Values estimated by a neural network for materials that may not exist (not simulated directly).

ML-r2SCAN+rVV10 run on a-Ga–Ge–P–Se (14 at.% Ga, 5 at.% Ge, 4 at.% P and 77 at.% Se) (remark: a learned potential made the glass) finished: Young modulus = 17.6 GPa